Estimated by a model fitted to DFT

rock salt-type NaCl(110)–Ce(111) interface by ML-estimated r²SCAN+rVV10 (remark: this method failed a lab check: a work of adhesion's change between two substrates) => work of separation 0.76 J/m²
L12 ThRh3(100) grown on monoclinic NbSb2(20-1) by ML-estimated r²SCAN+rVV10 => work of separation 3.5 J/m²